Surrogate-model predictions

monoclinic zirconia, defect pair of an Al-for-Zr substitution and an As-for-O substitution; ML-predicted DFT-HSE06; pair binding energy for Fermi level at the host's own trapped hole's level (positive means attraction) 2.42 eV
cadmium telluride (CdTe), vanadium hopping between interstitial positions, +1 charge state; ML-estimated DFT-r2SCAN; migration barrier 0.59 eV
polar orthorhombic hafnium oxide [Pca21], defect pair of a B-for-Hf substitution and a Br-for-O substitution; ML-estimated DFT-HSE06; pair binding energy for B_Hf^- + Br_O^- -> (B_Hf–Br_O)^2- (positive means attraction) 2.2 eV
gallium antimonide (GaSb), defect pair of Ga on the Sb site and a La-for-Ga substitution; estimated DFT-HSE06 (remark: shallow levels aren't counted); (0/-) CTL above the VBM 0.24 eV
HZO (HfZrO4) [Pc], defect pair of a Sr-for-Hf substitution and a Co interstitial, ordered mixed crystal; ML-estimated DFT-HSE06; pair binding energy for neutral defects (positive means attraction) 5.55 eV
silicon (Si), defect pair of a substitutional C impurity and a substitutional Pd impurity; estimated DFT-HSE06; pair binding energy for C_Si^0 + Pd_Si^- -> (C_Si–Pd_Si)^- (positive means attraction) 0.52 eV
alpha-Al2O3 [R-3c], B on Al's site next to Ge on Al's site; ML-predicted DFT-HSE06 (remark: shallow levels aren't counted); (3-/5-) CTL above the VBM 8.03 eV
alpha-quartz SiO2 [P3221], Lu on Si's site next to interstitial K; ML-predicted DFT-HSE06; pair binding energy for Fermi energy at the valence band edge (positive means attraction) 0.08 eV
bixbyite indium oxide, defect pair of O on the In site and a Ni interstitial; ML-DFT-HSE06 (remark: shallow levels aren't counted); (3+/2+) CTL above the VBM 0.97 eV
α-tin monoxide, defect pair of a Br-for-O substitution and a Fe interstitial; ML-DFT-HSE06 (remark: shallow levels aren't counted); (3+/2+) CTL above the VBM 0.25 eV
gallium phosphide (GaP), defect pair of a Li-for-Ga substitution and an O-for-P substitution; ML-DFT-HSE06 (remark: shallow levels aren't counted); (0/-) CTL above the VBM 0.2 eV
magnesium oxide (MgO), defect pair of an Y-for-Mg substitution and an Y-for-Mg substitution; ML-DFT-HSE06; pair binding energy for Y_Mg^0 + Y_Mg^0 -> (Y_Mg–Y_Mg)^0 (positive means attraction) 0.68 eV
zinc telluride (ZnTe), defect pair of a Sc-for-Zn substitution and a Li interstitial; ML-DFT-HSE06 (remark: shallow levels aren't counted); (2+/0) CTL above the VBM 1.58 eV
yttrium oxide (Y2O3) [Ia-3], B hopping between interstitial positions, bixbyite, +1 charge state; estimated DFT-HSE06; migration barrier 1.49 eV
SiC [F-43m], Sc migration by the vacancy mechanism, 3C, on Si's site, paired with a vacancy of Si, charge -1; ML-estimated DFT-r2SCAN; migration barrier 4.39 eV
h-boron nitride [P63/mmc], defect pair of an As-for-N substitution and interstitial N; ML-predicted DFT-HSE06; pair binding energy for As_N^0 + N_i^- -> (As_N–N_i)^- (positive means attraction) 2.2 eV
indium phosphide (InP), defect pair of a Sn-for-In substitution and a Te-for-P substitution; surrogate DFT-HSE06; pair binding energy for Sn_In^+ + Te_P^+ + 2 e⁻ -> (Sn_In–Te_P)^0 (positive means attraction) -0.42 eV
zinc oxide (ZnO), defect pair of a F-for-O substitution and a Li interstitial; ML-predicted DFT-HSE06; pair binding energy for Fermi energy at mid-gap (positive means attraction) -0.54 eV
cuprite (cuprous oxide), defect pair of a Ga-for-Cu substitution and a Cr interstitial; estimated DFT-HSE06 (remark: shallow levels aren't counted); (2+/+) CTL above the VBM 0.84 eV
germanium (Ge), defect pair of a substitutional N impurity and a substitutional P impurity; ML-DFT-HSE06; pair binding energy for Fermi energy at the conduction band edge (positive means attraction) 1.1 eV
2H-tungsten diselenide, defect pair of a Cl-for-Se substitution and a Fe-for-W substitution; estimated DFT-HSE06; pair binding energy for Fermi energy at the conduction band edge (positive means attraction) 1.14 eV
CuAu-I ordered GaInAs2, defect pair of a Mg-for-In substitution and a Ta-for-In substitution, ordered mixed crystal; surrogate DFT-HSE06; pair binding energy for Mg_In^- + Ta_In^2+ -> (Mg_In–Ta_In)^+ (positive means attraction) 0.47 eV
gallium nitride (GaN), defect pair of a Fe-for-Ga substitution and a Zr-for-Ga substitution; surrogate DFT-HSE06; pair binding energy for neutral defects (positive means attraction) 1.15 eV
carbon (C) [Fd-3m], defect pair of a substitutional Te impurity and a Li interstitial; ML-DFT-HSE06; pair binding energy for Fermi energy at the conduction band edge (positive means attraction) 2.89 eV
rutile titanium dioxide, defect pair of a Li-for-Ti substitution and a Se-for-O substitution; surrogate DFT-HSE06 (remark: shallow levels aren't counted); (+/-) CTL above the VBM 1.24 eV
β-gallium oxide [C2/m], defect pair of a C-for-O substitution and a Fe-for-Ga substitution; ML-predicted DFT-HSE06; pair binding energy for C_O^- + Fe_Ga^0 -> (C_O–Fe_Ga)^- (positive means attraction) 0.12 eV
iridium (Ir), P–vacancy pair moving on the Ir sublattice; ML-DFT-r2SCAN; migration barrier 1.59 eV
wurtzite beryllium oxide, defect pair of a H interstitial and a Ni interstitial; estimated DFT-HSE06; pair binding energy for H_i^- + Ni_i^0 -> (H_i–Ni_i)^- (positive means attraction) 0.6 eV
silicon nitride (Si3N4) [P63/m], Te hopping between interstitial positions, β-phase, neutral; ML-estimated DFT-r2SCAN; migration barrier 0.18 eV
HfSiO4 [I41/amd], F on O's site next to Ta on Hf's site; ML-DFT-HSE06; pair binding energy for F_O^- + Ta_Hf^2- -> (F_O–Ta_Hf)^3- (positive means attraction) 0.39 eV
SiGe [F-43m], Re hopping between interstitial positions, ordered zinc-blende, neutral; ML-predicted DFT-r2SCAN; migration barrier 1.37 eV
α-quartz germanium dioxide [P3121], defect pair of a C-for-O substitution and a Fe-for-Ge substitution; ML-predicted DFT-HSE06; pair binding energy for C_O^2+ + Fe_Ge^+ -> (C_O–Fe_Ge)^3+ (positive means attraction) 1.87 eV